A fitted model's guesses for real and hypothetical materials

With ML-r2SCAN with HSE06 band edges, we obtain for F on O's site in Zn2PbO4 (Cmmm) (remark: further charges may be stable) an Ec − ε(+/0) of 0.00 eV.
Calculations on AlBa21N24Sr3Tl7 (P6_3/m) with ML-r2SCAN shifted to the HSE06 gap yield a direct-transition absorption onset at α = 1 × 10⁴ cm⁻¹ of 1.37 eV.